The following values are all machine-learning estimates of the named functional's results, rather than calculations or measurements. Some random noise has been added.

Within the surrogate DFT-r2SCAN approximation, the segregation energy per atom (most stable interface position minus a position inside the semiconductor) for Al substituting for Si at the boundary between SiGe (001) and a film of a-SrO (remark: an idealized interface; a learned potential made the glass) takes the value -0.4 eV.
The work of separation (relaxed, with the impurity staying on whichever surface gives the lower energy) that surrogate r2SCAN+rVV10 assigns to an overlayer of Cu$_3$Au (111) on IrO$_2$ (101) with 1.1e15 atoms/cm² of S at the buried interface (remark: this method has passed no lab check, and failed one on pairs that react) is about 1.14 J m⁻².
Using surrogate r2SCAN+rVV10, we find that the relaxed separation work for the interface between RuAl (110) and CaF$_2$ (110) containing F at 4.8 atoms per nm² (remark: this method failed a lab check: a work of adhesion's change between two substrates) is 0.7 J m⁻².
According to surrogate DFT-r2SCAN, the dopant segregation energy for the Y$_2$Au (relaxed from COD 2018284)/Si (001) interface with interstitial Na (remark: an idealized interface) equals -1.3 eV.
The table lists the surrogate r2SCAN+rVV10 interfacial work of separation (both surfaces relaxed, impurity retained by the one that binds it more strongly) for Ag (111) bonded to α-cristobalite-structured SiO$_2$ (101) with C at 7.3 atoms per nm² in between (remark: this method failed a lab check: a work of adhesion's change between two substrates) as about 0.4 J m⁻².
Surrogate DFT-HSE06 Eb (neutral pair from neutral constituents, isolated defects minus complex) for O on F's site next to Sb on F's site in CaF2 (Fm-3m): 2.25 eV.
For a Li dopant on a Si site neighboring Pd at an interstitial site in beta-trisilicon tetranitride, we find the surrogate DFT-HSE06 association energy (energy cost of separating the pair) for neutral defects to be about 5.3 eV.
Evaluating the film-substrate work of separation (including relaxation, with the impurity remaining on the surface where it is more stable) for RuAl (110) on β-gallia-structured Al$_2$O$_3$ (100) with 0.56 ML of Cl between them (remark: not checked against measurements) with surrogate DFT-r2SCAN gives 0.1 J m⁻².
Our surrogate DFT-r2SCAN estimate of the best-site segregation energy for Li at an interstitial site at the boundary between Ge (110) and a film of TiSi$_2$ (remark: an idealized interface) is -0.80 eV.
The surrogate DFT-r2SCAN prediction for the segregation energy (best interface site versus semiconductor bulk, negative values favour pile-up) of Bi substituting for Si at the HfZn$_2$/Si (110) interface (remark: an idealized interface) is -1.91 eV.
With exchange and correlation described by surrogate DFT-HSE06, the binding energy (energy released on pairing) for neutral defects for a chlorine substitutional on oxygen next to a palladium substitutional on hafnium in hafnon (hafnium silicate) is about 6.89 eV.
With exchange and correlation described by surrogate DFT-r2SCAN, the segregation energy (dopant energy at the best interface site minus that inside the semiconductor) for an extra O atom between lattice sites at the junction of Hf$_3$Si$_2$ and Si (001) (remark: an idealized interface) is -1.9 eV.
For a system consisting of the Au (111)/Re-terminated ReB$_2$ (0001) junction incorporating 11.8 F atoms per square nanometre (remark: not checked against measurements), the surrogate DFT-r2SCAN work of separation (relaxed, with the impurity staying on whichever surface gives the lower energy) is about 0.12 J m⁻².
Note that the surrogate DFT-r2SCAN relaxed work of separation (cost per unit area of detaching the film, with the impurity on the more favourable face) for Ta (110) in contact with WSi$_2$ (101) across an interface containing B at a dose of 9.9e14 cm^-2 (remark: not checked against measurements) is 4.3 J m⁻².
The surrogate r2SCAN+rVV10 data give the impurity-modified work of separation for ZrN (001) covered first with 1.1e15 atoms/cm² of F and then with Ta (110) (remark: this method has passed no lab check, and failed one on pairs that react) as 1.6 J m⁻².
